Estimates for ideal, clean interfaces

estimated r²SCAN+rVV10 run on TbMg(100) [Pm-3m] with a zirconium dodecaboride (110) [Fm-3m] overlayer finished: work of separation = 3.8 J/m²
estimated r²SCAN+rVV10 run on silver indium oxide (11-20) [R-3m] with a CuMnAs(100) [P4/nmm] overlayer (remark: this method failed a lab check: work of separation) finished: work of separation = 1.8 J/m²
estimated r²SCAN+rVV10 run on Rh(111) on WO3(−101) (monoclinic tungsten trioxide structure) (remark: this method failed a lab check: a work of adhesion's change between two substrates) finished: work of separation = 0.8 J/m²
estimated r²SCAN+rVV10 run on zinc oxide (0001)A [P63mc] with a protactinium(101) [I4/mmm] overlayer (remark: this method failed a lab check: work of separation) finished: work of separation = 4.5 J/m²
estimated r²SCAN+rVV10 run on niobium ditelluride (20-1) [C2/m] with a cobalt monogermanide (100) [C2/m] overlayer finished: work of separation = 1 J/m²
estimated r²SCAN+rVV10 run on dimolybdenum boride (211) [I4/mcm] with a pentatungsten trisilicide (101) [I4/mcm] overlayer finished: work of separation = 4.9 J/m²
estimated r²SCAN+rVV10 run on IrGe(011) [Pnma] with a niobium diantimonide (20-1) [C2/m] overlayer finished: work of separation = 1.7 J/m²
estimated r²SCAN+rVV10 run on Pbam PbZrO3(001) on Fm-3m CaSe(100) finished: work of separation = 1.4 J/m²
estimated r²SCAN+rVV10 run on zirconium disilicide (021) [Cmcm] with a SrTl(110) [Pm-3m] overlayer finished: work of separation = 1.6 J/m²
estimated r²SCAN+rVV10 run on barium titanate (100) [Amm2] with a LaRu2(100) [Fd-3m] overlayer (remark: this method failed a lab check: work of separation) finished: work of separation = 2.6 J/m²
estimated r²SCAN+rVV10 run on barium titanate (100) [P4mm] with a ScPt3(100) [Pm-3m] overlayer (remark: this method failed a lab check: work of separation) finished: work of separation = 2.5 J/m²
estimated r²SCAN+rVV10 run on titanium disilicide (021) [Cmcm] with a niobium disilicide (10-11) [P6222] overlayer finished: work of separation = 3.1 J/m²